| Formula | Space group | Theory | Result |
|---|---|---|---|
| Sr$_{3}$LaYS$_{6}$ | R$\bar{3}$c, no. 167 | ML-HSE06 | electronic permittivity 4.97 |
| GaTi$_{2}$SbO$_{8}$ | P$\bar{1}$, no. 2 | ML-PBEsol+U, on the structure from r2SCAN+U | electronic permittivity 5.80 |
| Ba2O2 | P-62m | ML-HSE06 | electronic permittivity 3.72 |
| Na6ZnO4 | P42/nmc | ML-HSE06 | electronic permittivity 2.77 |
| CoInF$_{5}$ | C2/c, no. 15 | ML-HSE06 | electronic permittivity 2.26 |
| Rh$_{2}$MoO$_{6}$ | P4$_{2}$/mnm, no. 136 | ML-r2SCAN+U | electronic permittivity 13.0 |
| AgNiSmF$_{6}$ | C2, no. 5 | ML-HSE06 | electronic permittivity 2.32 |
| Cd9Te6Se2Br8 | P-1 | ML-r2SCAN | electronic permittivity by r2SCAN 5.99 |